# Properties predicted by machine learning for real and hypothetical materials (not first-principles results)

ML-r²SCAN run on NiZrP glass (atomic ratio Ni:Zr:P = 50:30:20) (remark: a learned potential made the glass) finished: ΔEf = -0.7 eV/atom
ML-r²SCAN run on NdYSc2O6 (Ibca) finished: ion-clamped dielectric constant = 4.1
ML-r2SCAN and r2SCAN+rVV10 run on Na2UCu2Te2Se8 (C2/m) finished: low-frequency dielectric constant = 22
ML-r²SCAN run on crystalline MoV on amorphous HfO2 (remark: a learned potential made the glass; this method failed a lab check) finished: effective work function of the metal on the dielectric = 3.9 eV
ML-r²SCAN run on AlSc₃YLa₃O₁₂ (No. 63), at 300 K finished: isotope-pure lattice thermal conductivity (LTC) = 3 W/(m K)
ML-r²SCAN run on Ti8In4Cu3Ir4Pt8 (Imm2) finished: predicted band gap Eg = 0.0 eV
ML-RPBE run on Co₂YGe₂ (001) surface (No. 6) finished: energy of adsorption of OH (GGA-RPBE) = -1.4 eV
ML-r²SCAN run on ordered Cs₀.₅Li₀.₅Ge (100) surface (No. 227) finished: E_vac − E_VBM = 2.4 eV